1. a-S₆₆Si₂₀Ge₁₄: ML-r2SCAN+D3 (remark: a learned potential made the glass) ΔE_form -0.5 eV/atom
2. a-Si₆₂Ge₂₉Te₉: ML-r2SCAN+D3 (remark: a learned potential made the glass) ΔE_form -0.2 eV/atom
3. a-SiO₂-Al₂O₃-TiO₂ (molar ratio 77.6:17.6:4.7): ML-r2SCAN (remark: a learned potential made the glass) ΔE_form -3.0 eV/atom
4. a-Te₄₇Se₂₃Ga₁₇Sb₁₃: ML-r2SCAN+D3 (remark: a learned potential made the glass) ΔE_form -0.2 eV/atom